Machine-learning estimates, not calculations

At the estimated r²SCAN+rVV10 level, tetragonal CuAl2(101) on orthorhombic ZrPtGe(100) shows an ideal work of separation of 3.35 J/m². According to estimated r²SCAN+rVV10, cubic CoAl(110) on antifluorite K2Te(111) (remark: this method failed a lab check: work of separation) has an ideal work of separation of 0.35 J/m².